# Predictions of a model fitted to DFT for materials that may not exist (not simulated directly)

In₀.₄₃₇₅Ga₀.₅₆₂₅As₀.₆₂₅P₀.₃₇₅/Al₀.₈₇₅In₀.₁₂₅P heterojunction (substrate: GaAs(001)); ML-HSE06 + SOC (remark: this method failed a lab check); CBO (In₀.₁₂₅Al₀.₈₇₅P − In₀.₄₃₇₅Ga₀.₅₆₂₅As₀.₆₂₅P₀.₃₇₅): -0.04 eV
Ta₈V₄Cu₆N₃ (tantalum vanadium copper nitride) (Pm); ML-vdW-DF-cx; E_form: -0.47 eV per atom
copper-strontium metallic glass (84 at.% Cu and 16 at.% Sr); ML-r2SCAN (remark: a learned potential made the glass; the modulus is about 15% above a fully relaxed glass's); E: 55 GPa
a-Si₂₃.₂Al₁₃.₆O₅₆.₃N₇; ML-r2SCAN (remark: a learned potential made the glass); estimated energy gap including band tails: 3.99 eV